Predictions of a model fitted to DFT (not simulated directly)

## Al0.9Si0.1O1.55/Si stack
ML-r²SCAN with hybrid band edges results
remark: a learned potential made the glass; this method failed a lab check
conduction band offset (Al0.9Si0.1O1.55 minus Si): 1.62 eV

## Nb0.5Zr0.5O1.37N0.59/GaN stack
ML-r²SCAN with hybrid band edges results
remark: a learned potential made the glass; this method failed a lab check
conduction band offset (Nb0.5Zr0.5O1.37N0.59 minus GaN): 0.18 eV

## amorphous Si0.6Zr0.4O1.22N0.52 on GaN
ML-r²SCAN with hybrid band edges results
remark: a learned potential made the glass; this method failed a lab check
conduction band offset (Si0.6Zr0.4O1.22N0.52 minus GaN): 1.98 eV

## La2Si2O7/GaSb stack
ML-r²SCAN with hybrid band edges results
remark: a learned potential made the glass; this method failed a lab check
conduction band offset (La2Si2O7 minus GaSb): 3.02 eV

## amorphous Sm0.5Ta0.5O1.71N0.19 on 4H-SiC
ML-r²SCAN with hybrid band edges results
remark: a learned potential made the glass; this method failed a lab check; 4f levels left out
conduction band offset (Sm0.5Ta0.5O1.71N0.19 minus 4H-SiC): 0.08 eV

## amorphous Ga0.9Hf0.1O1.33N0.15 on GaN
ML-r²SCAN with hybrid band edges results
remark: a learned potential made the glass; this method failed a lab check
conduction band offset (Ga0.9Hf0.1O1.33N0.15 minus GaN): 0.47 eV

## Si0.8Dy0.2O1.9/4H-SiC stack
ML-r²SCAN with hybrid band edges results
remark: a learned potential made the glass; this method failed a lab check; 4f levels left out
conduction band offset (Si0.8Dy0.2O1.9 minus 4H-SiC): 2.37 eV

## Sr0.7Ga0.3O1.15/4H-SiC stack
ML-r²SCAN with hybrid band edges results
remark: a learned potential made the glass; this method failed a lab check
conduction band offset (Sr0.7Ga0.3O1.15 minus 4H-SiC): -0.32 eV

## Ge0.9Ca0.1O1.9/Si stack
ML-r²SCAN with hybrid band edges results
remark: a learned potential made the glass; this method failed a lab check
conduction band offset (Ge0.9Ca0.1O1.9 minus Si): 0.53 eV

## Nb0.9Hf0.1O2.45/GaN stack
ML-r²SCAN with hybrid band edges results
remark: a learned potential made the glass; this method failed a lab check
conduction band offset (Nb0.9Hf0.1O2.45 minus GaN): 0.81 eV

## Ca2Lu2O5/4H-SiC stack
ML-r²SCAN with hybrid band edges results
remark: a learned potential made the glass; this method failed a lab check
conduction band offset (Ca2Lu2O5 minus 4H-SiC): -0.35 eV

## amorphous Ti0.8Al0.2O1.9 on GaN
ML-r²SCAN with hybrid band edges results
remark: a learned potential made the glass; this method failed a lab check
conduction band offset (Ti0.8Al0.2O1.9 minus GaN): 0.81 eV

## amorphous Nd0.6Sc0.4O1.5 on monolayer MoSe2
ML-r²SCAN with hybrid band edges results
remark: a learned potential made the glass; this method failed a lab check; 4f levels left out
conduction band offset (Nd0.6Sc0.4O1.5 minus MoSe2): 3.11 eV

## Mg0.7Ga0.3O1.15/1L MoTe2 stack
ML-r²SCAN with hybrid band edges results
remark: a learned potential made the glass; this method failed a lab check
conduction band offset (Mg0.7Ga0.3O1.15 minus MoTe2): 1.66 eV

## amorphous Sc2O3 on InGaAs2
ML-r²SCAN with hybrid band edges results
remark: a learned potential made the glass; this method failed a lab check
conduction band offset (Sc2O3 minus InGaAs2): 2.72 eV

## Al0.6B0.4O1.5/GaAs stack
ML-r²SCAN with hybrid band edges results
remark: a learned potential made the glass; this method failed a lab check
conduction band offset (Al0.6B0.4O1.5 minus GaAs): 3.07 eV

## AlNO4/GaN stack
ML-r²SCAN with hybrid band edges results
remark: a learned potential made the glass; this method failed a lab check
conduction band offset (AlNO4 minus GaN): 2.81 eV

## amorphous Pr0.7Ti0.3O1.65 on Ge
ML-r²SCAN with hybrid band edges results
remark: a learned potential made the glass; this method failed a lab check; 4f levels left out
conduction band offset (Pr0.7Ti0.3O1.65 minus Ge): 2.56 eV

## B0.6Nb0.4O1.9/InAs stack
ML-r²SCAN with hybrid band edges results
remark: a learned potential made the glass; this method failed a lab check
conduction band offset (B0.6Nb0.4O1.9 minus InAs): 2.52 eV

## Ta0.9Hf0.1O2.45/InGaP2 stack
ML-r²SCAN with hybrid band edges results
remark: a learned potential made the glass; this method failed a lab check
conduction band offset (Ta0.9Hf0.1O2.45 minus InGaP2): 1.23 eV

## Al0.9Sc0.1O1.5/SiGe stack
ML-r²SCAN with hybrid band edges results
remark: a learned potential made the glass; this method failed a lab check
conduction band offset (Al0.9Sc0.1O1.5 minus SiGe): 2.18 eV

## Al0.7Ca0.3O1.35/GaN stack
ML-r²SCAN with hybrid band edges results
remark: a learned potential made the glass; this method failed a lab check
conduction band offset (Al0.7Ca0.3O1.35 minus GaN): 2.23 eV

## amorphous Si2Ta2O9 on Ge
ML-r²SCAN with hybrid band edges results
remark: a learned potential made the glass; this method failed a lab check
conduction band offset (Si2Ta2O9 minus Ge): 2.18 eV

## Si2Ta2O9/InAs stack
ML-r²SCAN with hybrid band edges results
remark: a learned potential made the glass; this method failed a lab check
conduction band offset (Si2Ta2O9 minus InAs): 3.12 eV

## SiO2/Ga2AsP stack
ML-r²SCAN with hybrid band edges results
remark: a learned potential made the glass; this method failed a lab check
conduction band offset (SiO2 minus Ga2AsP): 3.49 eV

## Pr0.9Ti0.1O0.94As0.4/4H-SiC stack
ML-r²SCAN with hybrid band edges results
remark: a learned potential made the glass; this method failed a lab check; 4f levels left out
conduction band offset (Pr0.9Ti0.1O0.94As0.4 minus 4H-SiC): -0.14 eV

## Zr0.9Ta0.1O2.05/GaN stack
ML-r²SCAN with hybrid band edges results
remark: a learned potential made the glass; this method failed a lab check
conduction band offset (Zr0.9Ta0.1O2.05 minus GaN): 1.30 eV

## Y0.7Si0.3O1.65/Si stack
ML-r²SCAN with hybrid band edges results
remark: a learned potential made the glass; this method failed a lab check
conduction band offset (Y0.7Si0.3O1.65 minus Si): 2.03 eV

## Si3N4/1L MoTe2 stack
ML-r²SCAN with hybrid band edges results
remark: a learned potential made the glass; this method failed a lab check
conduction band offset (Si3N4 minus MoTe2): 1.41 eV

## amorphous Tb0.8Ge0.2O1.6 on InGaAs2
ML-r²SCAN with hybrid band edges results
remark: a learned potential made the glass; this method failed a lab check; 4f levels left out
conduction band offset (Tb0.8Ge0.2O1.6 minus InGaAs2): 2.50 eV

## Lu2O3/1L MoTe2 stack
ML-r²SCAN with hybrid band edges results
remark: a learned potential made the glass; this method failed a lab check
conduction band offset (Lu2O3 minus MoTe2): 2.56 eV

## Si0.8Zr0.2O1.22N0.52/4H-SiC stack
ML-r²SCAN with hybrid band edges results
remark: a learned potential made the glass; this method failed a lab check
conduction band offset (Si0.8Zr0.2O1.22N0.52 minus 4H-SiC): 1.64 eV